These calculated values have been blurred a little, so none is exact

formula & symmetry & system & functional & remark & result \\
\hline
low quartz (SiO2) & - & complex of F substituting for O and the C-on-Si substitution at nearest-neighbour separation & approximate HSE06 & - & binding energy at E_F = the valence band's top 1.28 eV \\
zircon-type ZrSiO4 & - & F at an O site beside Al substituting for Si & approximate HSE06 & - & energy lowering upon pairing, Al_Si(-1) + F_O(+1) → Al_Si–F_O(0) 0.91 eV \\
monoclinic HfO2 & P21/c & Ca_Hf-Ca_Hf pair & approximate HSE06 & the host may rearrange around Ca_Hf–Ca_Hf(-2); the host may rearrange around Ca_Hf(0) & binding energy for Ca_Hf(-2) + Ca_Hf(0) → Ca_Hf–Ca_Hf(-2) 1.11 eV \\
zinc-blende GaAs & - & substitutional As on the Ga site paired with the N-on-As substitution at nearest-neighbour distance & approximate HSE06 & - & Fermi-level-dependent binding energy at the valence band's top -0.24 eV \\
baddeleyite (ZrO2) & - & Ge_Zr-La_Zr complex & approximate HSE06 & - & binding energy evaluated at mid-gap 0.33 eV \\
beta-Si3N4 & - & C on N's site next to C on Si's site & approximate HSE06 & - & binding energy of the pair in charge state +2 0.87 eV \\
zinc-blende SiGe & F-43m & C_Si substitutional defect directly beside P on the Ge sublattice, an ordered alloy & approximate HSE06 & C_Si–P_Ge(-1) can rearrange into a lower defect; C_Si(0) can rearrange into a lower defect & binding energy associated with C_Si(0) + P_Ge(+1) + 2 e⁻ → C_Si–P_Ge(-1) -0.09 eV \\
hexagonal La2O3 & - & nearest-neighbor pair of nitrogen substituting for oxygen and aluminum at a lanthanum site & approximate HSE06 & - & binding energy, neutral complex from neutral partners 0.15 eV \\
bixbyite In2O3 & Ia-3 & Al_In-H_i pair & approximate HSE06 & - & neutral-state association energy -0.24 eV \\
wurtzite GaN & - & extra H atom between lattice sites immediately neighbouring Ca occupying one Ga site & approximate HSE06 & - & binding energy (positive if they attract) (Ca_Ga(0) + H_i(+1) → Ca_Ga–H_i(+1)) 1.05 eV \\
rutile (TiO2) & - & nearest-neighbor pair of a H interstitial and a Ga_Ti substitution & approximate HSE06 & sensitive to the host's soft mode & binding energy (positive if they attract) (Fermi level at the host's own trapped electron's level) 0.04 eV \\
α-Al2O3 & - & V_O defect with Ge on the Al sublattice as its nearest neighbour & approximate HSE06 & Ge_Al–v_O can rearrange into a lower defect & binding energy of the +3 complex -0.7 eV \\